compound & symmetry & case & functional & result \\
\hline
NiAgSnGeAu5 & #12 & - & ML-r2SCAN+rVV10 & formation energy 0.00 eV/atom \\
Zn2Au3Cs3(01-12) slab & #166 & from the bulk band edges & ML-HSE & ionization energy 2.59 eV \\